Machine-learning estimates, not calculations

crystal & symmetry & system & theory & result \\
\hline
rutile SnO2 & P42/mnm, #136 & As-C pair (As_O–C_i) & ML-HSE06 & binding energy of the complex ((As_O-C_i)^••••• from As_O^• + C_i^••••, positive means attraction) -0.27 eV \\
GaN (gallium nitride) & - & O-K pair (O_N–K_i) & ML-HSE06 & binding energy of the complex ((O_N-K_i)^•• from O_N^• + K_i^•, positive means attraction) -0.48 eV \\
monoclinic HfO2 & P21/c & Nb on Hf's site next to interstitial Cu & ML-estimated HSE06 & binding energy of the complex ((Nb_Hf-Cu_i)^••• from Nb_Hf^• + Cu_i^••, positive means attraction) -0.32 eV \\
bixbyite In2O3 & - & S-Si pair (S_O–Si_In) & estimated HSE06 & binding energy of the complex ((S_O-Si_In)^••••••• from S_O^•••••• + Si_In^•, positive means attraction) -0.03 eV \\
InGaZnO4 (indium gallium zinc oxide) & P2/m, #10 & Sc-Sr pair (Sc_Ga–Sr_Ga), an ordered alloy & surrogate HSE06 & binding energy of the complex ((Sc_Ga-Sr_Ga)^• from Sc_Ga^× + Sr_Ga^•, positive means attraction) 0.13 eV \\
rutile GeO2 & P42/mnm, #136 & I-Sb pair (I_O–Sb_Ge) & estimated HSE06 & binding energy of the complex ((I_O-Sb_Ge)^× from I_O^• + Sb_Ge^• + 2 e⁻, positive means attraction) -0.59 eV \\
MgO (magnesium oxide) & - & Ca-Zn pair (Ca_Mg–Zn_Mg) & surrogate HSE06 & binding energy of the complex ((Ca_Mg-Zn_Mg)′ from Ca_Mg^× + Zn_Mg′, positive means attraction) 0.13 eV \\
beta-Si3N4 & - & In-Li pair (In_Si–Li_i) & ML-estimated HSE06 & binding energy of the complex (neutral defects, positive means attraction) 5.51 eV \\
corundum (Al2O3) & - & B-P pair (B_Al–P_Al) & estimated HSE06 & binding energy of the complex ((B_Al-P_Al)′′′′ from B_Al′′ + P_Al′′, positive means attraction) 1.35 eV \\
ZnTe (zinc telluride) & - & Lu-Y pair (Lu_Zn–Y_Zn) & surrogate HSE06 & binding energy of the complex (EF = Ev + Eg/2, positive means attraction) -0.19 eV \\
β-Ga2O3 & C2/m & N on O's site next to Sr on Ga's site & ML-HSE06 & binding energy of the complex ((N_O-Sr_Ga)^• from N_O^•• + Sr_Ga′, positive means attraction) 1.19 eV \\
monoclinic ZrO2 & P21/c, #14 & Ba-F pair (Ba_Zr–F_i) & ML-HSE06 & binding energy of the complex ((Ba_Zr-F_i)′ from Ba_Zr^× + F_i′, positive means attraction) 1.86 eV \\
AlN (aluminum nitride) & - & Sc-Cl pair (Sc_Al–Cl_i) & ML-estimated HSE06 & binding energy of the complex (EF = Ev + Eg/2, positive means attraction) 0.43 eV \\
alpha-quartz SiO2 & P3221 & Cd on Si's site next to interstitial Na & ML-estimated HSE06 & binding energy of the complex (p-type limit, EF = Ev, positive means attraction) 0.09 eV \\
CuAu-I ordered In0.5Ga0.5As & - & Mo-K pair (Mo_In–K_i), an ordered alloy & ML-predicted HSE06 & binding energy of the complex ((Mo_In-K_i)^• from Mo_In^× + K_i^•, positive means attraction) 0.11 eV \\
rhombohedral LaAlO3 & - & Ag-Sr pair (Ag_La–Sr_La) & estimated HSE06 & binding energy of the complex ((Ag_La-Sr_La)′′′ from Ag_La′′ + Sr_La′, positive means attraction) -0.17 eV \\
HfZrO4 & Pc & Sr on Hf's site next to W on Hf's site, an ordered alloy & ML-HSE06 & binding energy of the complex ((Sr_Hf-W_Hf)^× from Sr_Hf′′ + W_Hf^••, positive means attraction) 0.94 eV \\
2H-WS2 & P63/mmc, #194 & As-O pair (As_S–O_i) & estimated HSE06 & binding energy of the complex (neutral defects, positive means attraction) 0.31 eV \\
cuprite Cu2O & - & In-Nb pair (In_Cu–Nb_Cu) & estimated HSE06 & binding energy of the complex ((In_Cu-Nb_Cu)^• from In_Cu^× + Nb_Cu^•, positive means attraction) 0.24 eV \\
ZrSiO4 & I41/amd & As on O's site next to a vacancy of Zr & ML-predicted HSE06 & binding energy of the complex ((As_O-V_Zr)^• from As_O^••• + V_Zr′′, positive means attraction) 7.42 eV \\
3C-SiC & - & complex of an interstitial Li atom and an interstitial vanadium atom & ML-predicted HSE06 & binding energy of the complex (p-type limit, EF = Ev, positive means attraction) -1.1 eV \\
Ge & - & Te-Na pair (Te_Ge–Na_i) & ML-predicted HSE06 & binding energy of the complex (n-type limit, EF = Ec, positive means attraction) 0.13 eV \\
Si2N2O & Cmc21 & vacancy of N next to interstitial Cl & ML-HSE06 & binding energy of the complex (EF = Ev + Eg/2, positive means attraction) 3.41 eV \\
ZnSe (zinc selenide) & - & Li-Li pair (Li_Zn–Li_i) & ML-predicted HSE06 & binding energy of the complex ((Li_Zn-Li_i)^× from Li_Zn′ + Li_i^•, positive means attraction) 0.61 eV \\
2H-WSe2 & - & Si-Si pair (Si_Se–Si_W) & estimated HSE06 & binding energy of the complex (EF = Ev + Eg/2, positive means attraction) 0.52 eV \\
Si & - & Pt-Mn pair (Pt_Si–Mn_i) & ML-predicted HSE06 & binding energy of the complex (neutral defects, positive means attraction) 1.57 eV \\
wurtzite ZnO & P63mc & Si on Zn's site next to interstitial F & ML-predicted HSE06 & binding energy of the complex (EF = Ev + Eg/2, positive means attraction) 1.07 eV \\
GaAs (gallium arsenide) & - & Te-Ti pair (Te_As–Ti_Ga) & estimated HSE06 & binding energy of the complex (neutral defects, positive means attraction) 0.15 eV \\
diamond (C) & - & In-O pair (In_C–O_C) & ML-estimated HSE06 & binding energy of the complex ((In_C-O_C)′′ from In_C′ + O_C′, positive means attraction) 3.55 eV \\
hexagonal La2O3 & - & Li-vacancy pair (Li_La–V_La) & ML-predicted HSE06 & binding energy of the complex (n-type limit, EF = Ec, positive means attraction) -0.5 eV \\
ceria (CeO2) & - & Be-H pair (Be_Ce–H_i) & estimated HSE06 & binding energy of the complex ((Be_Ce-H_i)′ from Be_Ce′′ + H_i^•, positive means attraction) 1.32 eV \\
HfSiO4 & I41/amd, #141 & Al-Ga pair (Al_Hf–Ga_Si) & ML-estimated HSE06 & binding energy of the complex ((Al_Hf-Ga_Si)^• from Al_Hf^• + Ga_Si^×, positive means attraction) 0.95 eV \\